Approximate values: calculated results with some random noise added.

For N on O's site next to Ti on Hf's site in monoclinic HfO2 (P21/c), the triple acceptor level (-2/-3) above Ev expected from approximate DFT-r2SCAN is 4.48 eV.
Using approximate r2SCAN+rVV10 with HSE06 band edges, we find that the conduction band step from ZrNI to SnSe2 for monolayer SnSe2 stacked on monolayer ZrNI is -0.97 eV.
The approximate DFT-r2SCAN functional places the ΔG_seg at grain boundaries for Os in the Rh matrix (T = 550 K) at 0.02 eV.
As for K in Ag at 550 K, the ΔG_seg at grain boundaries with approximate DFT-r2SCAN comes out at -1.0 eV.
For reference, the approximate DFT-r2SCAN association energy for Ca(Al)^{0} + Ca(Al)^{+1} -> (Ca(Al)-Ca(Al))^{+1} (energy released on pairing) for the Ca–Ca complex (Ca(Al)–Ca(Al)) in sapphire (alumina) (remark: the host may rearrange around Ca_Al–Ca_Al(+1)) is about 0.5 eV.
